Estimated by a model fitted to DFT

Formula  Space group  System  Theory  Result
3C-SiC  F-43m, cubic  diffusion of silicon-site vanadium via silicon vacancies, net charge 0  estimated HSE06  migration barrier 5.42 eV
rutile TiO2  -  Ru in interstitial configuration in the +1 charge state  ML-predicted r2SCAN  migration energy 1.23 eV